Estimates from a network trained on simulations for possibly hypothetical materials (not calculations).

hexagonal Mn3MoNbP5 (P63mc) | ML-r2SCAN+rVV10 | largest atomic moment: 2.85 μB
Y3P4 (Pm) | ML-r2SCAN+rVV10 | volume: 21.1 Å³/atom
RbNa2SbCl6 (R3) | ML-r2SCAN+rVV10 | distance to the next conduction band: 0.22 eV
tetragonal SnPd4Mn3 (I4/mmm) | ML-r²SCAN | spin polarisation at Fermi level: -6 %
orthorhombic Mo4CAs2 (Pbam) | ML-r²SCAN | interband ε2 (1 eV): 40.5
hexagonal LaSrO3 (P63/mmc) | ML-r2SCAN + SOC | r2SCAN gap with the coupling: 0.51 eV
cubic TaGaBa2O6 (Fm-3m) | ML-r2SCAN and HSE06 | strongest infrared line's intensity: 5545 km/mol
SrYFeWO6 (P21) | ML-r2SCAN+U | magnetisation: 0.129 T
BaGd2ScO5 (Immm) | ML-r²SCAN | reflectance (dip in reflectance): 8.2 %
rhombohedral Rh3GaO6 (R-3) | ML-r2SCAN shifted to the HSE06 gap | onset of direct absorption at 1 per μm: 2.88 eV
orthorhombic Sn3AgCa4 (Pmm2) | ML-r²SCAN | mean interband ε2 from 800 to 2500 nm: 13.6
ZrS2O8 (P-3m1) | ML-r2SCAN+rVV10 | hole mass (along c): 9.0 m_e